Neural-network predictions for materials that may not exist:

At the ML-DFT (r2SCAN) level, TiCoPdZn in P4mm shows a plasma frequency ω$_p$ of 3.6 eV.
According to ML-DFT (r2SCAN), ordered Sr$_{0.5}$Ca$_{0.5}$SnP$_2$ in I$\bar{4}$, tetragonal has an effective mass of a hole (m*$_h$) of 0.5 m0.
According to ML-r2SCAN+rVV10 with HSE06 band edges, Sb$_{Te}$ in AlZnSbTe in R3m, rhombohedral (remark: further charges may be stable) has an acceptor ionization energy (0/-) of 0.1 eV.
According to ML-HSE06+SOC, the AlAs$_{0.3125}$Sb$_{0.6875}$/Al$_{0.25}$Ga$_{0.75}$As$_{0.1875}$Sb$_{0.8125}$ heterojunction on a (001) InP substrate (remark: this method failed a lab check) has a CBO (Al$_{0.25}$Ga$_{0.75}$As$_{0.1875}$Sb$_{0.8125}$ relative to AlAs$_{0.3125}$Sb$_{0.6875}$) of 0.1 eV.
At the ML-r2SCAN+U level, CoScO$_3$ in Pnma, orthorhombic shows a CBM effective mass of 1.7 m0.
At the ML-r2SCAN+rVV10 level, 1L PtSe$_2$ contacted by HfSiS shows an unrelaxed work of adhesion of 0.3 J/m².
At the ML-DFT (r2SCAN) level, the (1 1 0) surface plane of Mg$_2$ScCa in P4/mmm, tetragonal shows a meta-GGA (r2SCAN) adsorption energy for *O of -3.2 eV.
At the ML-DFT (r2SCAN) level, Al$_3$FeSb$_4$ in P$\bar{4}$m2, tetragonal (at T = 300 K) shows a lattice thermal conductivity κ$_l$ in the absence of isotopic disorder of 25 W m-1 K-1.
According to ML-HSE06+SOC, the Al$_{0.375}$Ga$_{0.625}$Sb/GaAs$_{0.1875}$Sb$_{0.8125}$ heterojunction on a (001) Hg$_{0.3125}$Mg$_{0.6875}$S substrate (remark: this method failed a lab check) has a VBO (Al$_{0.375}$Ga$_{0.625}$Sb relative to GaAs$_{0.1875}$Sb$_{0.8125}$) of 0.0 eV.
At the ML-r2SCAN with HSE06 band edges level, Hf$_2$Cu on an InAlP$_2$ (110) substrate (remark: this method failed a lab check) shows a φ$_{Bn}$ of 0.9 eV.
At the ML-r2SCAN+U and HSE06 level, RuZn$_3$O$_5$ in Pmma, orthorhombic shows an electronic contribution to the dielectric constant of 5.1.
According to ML-DFT (r2SCAN), Fe$_2$BaTeO$_6$ in C2/c, monoclinic (at T = 300 K) has a lattice thermal conductivity κ$_l$ in the absence of isotopic disorder of 2.2 W m-1 K-1.
According to ML-r2SCAN+rVV10 with HSE06 band edges, N$_{Te}$ in ordered Mg$_{0.5}$Zn$_{0.5}$Te$_{0.5}$Se$_{0.5}$ in R3m, rhombohedral (in the growth limit that most favours this defect) (remark: further charges may be stable) has a formation energy for E$_F$ in the middle of the band gap of 1.5 eV.
According to ML-r2SCAN+rVV10, TmN (100) on a BaO$_2$H$_2$ (001) substrate (remark: this method failed a lab check) has a work of separation (WoS) of 0.9 J/m².
According to ML-r2SCAN+rVV10, BaGe$_3$ in C2/m, monoclinic has a plasma frequency ω$_p$ of 3.5 eV.
At the ML-DFT (r2SCAN) level, AlMnSmGe in C2/m, monoclinic shows a plasma frequency ω$_p$ of 1.9 eV.
According to ML-r2SCAN+rVV10, the (1 2 1) surface plane of TaAcON$_2$ in Pnma, orthorhombic has an ionization energy of 4.8 eV.
According to ML-r2SCAN+rVV10 with HSE06 band edges, the rutile-type MgF$_2$ (100)/Pd (111) interface has a φ$_{Bn}$ of 3.2 eV.
At the ML-HSE06+SOC level, In0.3125Ga0.6875As0.0625Sb0.9375/InAs0.9375Sb0.0625 on GaSb(001) (remark: this method failed a lab check) shows a VBO (In$_{0.3125}$Ga$_{0.6875}$As$_{0.0625}$Sb$_{0.9375}$ relative to InAs$_{0.9375}$Sb$_{0.0625}$) of 0.6 eV.
According to an ML model of a dielectric-dependent hybrid+SOC, the CoSbO$_3$/CaSnO$_3$ heterojunction on a (001) KNbO$_3$ substrate (remark: this method failed a lab check) has a VBO (CoSbO$_3$ relative to CaSnO$_3$) of 1.2 eV.
According to ML-r2SCAN+rVV10, LiTlHgBr4 in P21/m has a CBM effective mass of 0.8 m0.
At the ML-hybrid DFT (HSE06) level, V$_{P}$ in BeMgP$_4$O$_{12}$ in C222$_1$, orthorhombic (remark: further charges may be stable) shows a (+/0) thermodynamic transition level above the valence band edge of 2.4 eV.
According to ML-r2SCAN+rVV10 with HSE06 band edges, the Dy$_2$O$_3$ (110)/Cu$_2$CdSiTe$_4$ (110) heterointerface (remark: 4f levels left out) has a VBO (Dy$_2$O$_3$ relative to Cu$_2$CdSiTe$_4$) of -2.2 eV.
At the ML model of the study of adsorption in HSE06 (starting from r2SCAN's structures) level, the (10$\bar{1}$0) surface plane of tungsten mononitride in P$\bar{6}$m2, hexagonal shows an E$_{ad}$ of H using HSE06 of -0.6 eV.
At the ML-DFT (r2SCAN) level, a dilute Sb solute in aluminium in Fm$\bar{3}$m, cubic shows a solution energy relative to the elemental solute of 1.4 eV.
According to ML-RPBE, the (1 0 0) surface plane of HfAg$_3$Te$_4$ in P$\bar{4}$3m, cubic has an adsorption energy of atomic hydrogen at the GGA-RPBE level of 0.2 eV.
At the ML-r2SCAN+U level, Pd$_8$Al$_7$Mn$_{16}$ScO$_{48}$ in Pm, monoclinic shows an incompressibility of 183 GPa.
At the ML-DFT (r2SCAN) level, the (1 0 1) surface plane of Na$_2$GeSe$_3$ in Cc, monoclinic shows a surface energy of 0.3 J/m².
According to ML-DFT (r2SCAN), ScIn3 on Ge(110) has an interface energy per unit area of 0.5 J/m².
At the ML-r2SCAN+D3 level, a-Ge$_6$Se$_{29}$Si$_{14}$Te$_{51}$ (remark: a learned potential made the glass) shows a ΔE$_f$ of -0.1 eV/atom.
At the ML-DFT (r2SCAN) level, Pd4Cu5 in I4/mmm shows a plasma frequency ω$_p$ of 5.7 eV.
According to ML-DFT (r2SCAN), the (1 1 1) surface plane of Ni$_3$Ce$_4$Sb$_8$ in P$\bar{4}$m2, tetragonal has a surface energy of 0.9 J/m².